Output of a DFT surrogate for known or invented materials (not simulated directly).

Calculations on GaMnYO5 (P2_1/m, monoclinic) with ML-DFT-HSE06 yield an estimated Eg of 3.44 eV.
Calculations on HfO4C (Pbca, orthorhombic) with ML-DFT-HSE06 yield an estimated Eg of 6.00 eV.
Calculations on SiCrRuGa (I4/mmm, tetragonal) with ML-DFT-HSE06 yield an estimated Eg of 0.00 eV.
With ML-DFT-HSE06, we obtain for In2Na2Te3S (P3_121, trigonal) an estimated Eg of 2.08 eV.
Calculations on Ca3Li2O4 (P1, triclinic) with ML-DFT-HSE06 yield an estimated Eg of 5.61 eV.
With ML-DFT-HSE06, we obtain for Bi17Ba7As5 (R32, rhombohedral) an estimated Eg of 0.00 eV.
Calculations on KLiSe2 (C2/c) with ML-DFT-HSE06 yield an estimated Eg of 1.68 eV.
Calculations on Ta2HfO7 (Pa-3, cubic) with ML-DFT-HSE06 yield an estimated Eg of 5.63 eV.
With ML-DFT-HSE06, we obtain for Sc4Cu6GeAuS5 (P1) an estimated Eg of 0.00 eV.
With ML-DFT-HSE06, we obtain for In6Nb2Cs13As10 (P-1, triclinic) an estimated Eg of 0.63 eV.
Calculations on Li8AsCl5 (R-3c) with ML-DFT-HSE06 yield an estimated Eg of 2.99 eV.
With ML-DFT-HSE06, we obtain for Ba2Ag2Se3 (R-3m, rhombohedral) an estimated Eg of 2.08 eV.